Compound & Symmetry & System & Theory & Remark & Result \\
\hline
YGa2(11-20)/CdTe(110) interface & - & - & ML-r2SCAN+rVV10 & this method failed a lab check & W_sep 1.1 J m⁻² \\
Ag2Ti4O9 & C2/m, monoclinic & aluminum-on-titanium substitution & ML-HSE & further charges may be stable & (0/−1) acceptor level above the valence band 0.5 eV \\